The following values are all machine-learning estimates of the named functional's results, rather than calculations or measurements. Some random noise has been added.

The value we adopt for the estimated HSE06 trapping energy (energy released when the neutral cluster binds one more neutral interstitial) of Cu at an interstitial site added to a cluster of one Be substituted next to a vacancy in Ge (Fd-3m) is 2.98 eV.
The estimated HSE06 result for the incremental binding energy (separate cluster and interstitial minus the combined complex, all neutral) of interstitial vanadium added to a vacancy decorated with one P on adjacent substitutional sites in germanium is 3.32 eV.
Here the pairing energy (isolated neutral defects minus neutral pair, positive if bound) for the nearest-neighbour configuration of Mo at an interstitial site and substitutional H in Si is given by estimated HSE06 as 2.6 eV.
The table lists the estimated HSE06 defect-pair binding energy for one Mn atom in an interstitial position paired with substitutional P on the Ge site at nearest-neighbour distance in germanium (remark: all defects neutral) as about 0.8 eV.
For the Cd-on-Si substitution and In occupying one Ge site side by side in SiGe (F-43m), we find the estimated HSE06 complex binding energy (sum of the two neutral formation energies minus that of the neutral pair) to be 0.4 eV.
System: the Ag_Ge substitutional defect as a nearest neighbour of F on the Ge sublattice in Ge; functional: estimated HSE06; binding energy (drop in energy from two distant neutral defects to one neutral pair): 1.94 eV.
Method: estimated HSE06; property: association energy (energy released on pairing, with all species neutral); structure: SiGe with a single H atom replacing Si sitting right next to the Al interstitial; value: 4.2 eV.
